Learned estimates of DFT results for real and hypothetical materials (not calculations):

ML-r2SCAN+U run on K2Mn2VO4(AsO4) in R3 finished: formation energy = -2.11 eV per atom